ML-r2SCAN+rVV10 gives Fm3̄m YN(100) on I4̄2d AgAlS₂(101) (remark: this method failed a lab check) a work of separation of 1.03 J/m². ML-r2SCAN+rVV10 predicts that P3̄m1 NiTe₂(0001) on F4̄3m GaN(110) (remark: this method failed a lab check) has a work of separation of 0.65 J/m².